Estimates, from a fitted model

Columns: ML-estimated Debye temperature θ_D [kelvins]; ML-estimated incompressibility [GPa]; ML-estimated linear thermal expansivity [ppm/K]; ML-estimated formation enthalpy [eV/atom]; ML-estimated total thermal conductivity [W/mK]
KPrHfMo2O10 322, 72, 9.5, -2.75, 2.25
SmCuSi3 434, 104, 11.9, -0.50, 24.4
TaGeS2 274, 85, 9.1, -0.94, 17.4
Ag2Cr3As3 240, 85, 14.3, -0.15, 2.32
SrCu2SbAs 226, 63, 17.7, -0.56, 13.9
BaTbS2 265, 64, 13.8, -2.36, 16.1
AlB0.9MoAs0.1 601, 216, 8.2, -0.45, 17.1
Ce4InSbTe9 188, 43.6, 15.3, -1.27, 0.50
TaSbPt 242, 173, 7.3, -0.49, 4.92
Ta10Ge7 348, 206, 8.4, -0.38, 8.9
KNa8In3As6 240, 28.6, 25.0, -0.54, 1.21
ScTe1.18S0.82 253, 50.1, 14.0, -1.45, 3.27
Ni2SbZr 294, 145, 12.4, -0.67, 10.4
Tb0.94Sr0.06 158, 36.0, 12.1, -0.03, 4.94
Li6MnO4 701, 87, 18.0, -2.07, 5.3
La0.4Nd0.6CoO3 459, 160, 10.8, -2.56, 3.49